crystal & symmetry & functional & hole mass [m_e] \\
\hline
Sr$_{2}$LaH$_{7}$ & C2/c, no. 15 & ML-r²SCAN & 1.2 \\
LiCuZrSe$_{3}$ & P2$_{1}$/m, no. 11 & ML-r²SCAN & 0.8 \\
Ba10Ge3Te11Se2 & P312 & ML-r²SCAN+rVV10 & 2.7 \\
Rb$_{3}$KTl$_{2}$I$_{6}$ & C2/m, no. 12 & ML-r²SCAN+rVV10 & 4 \\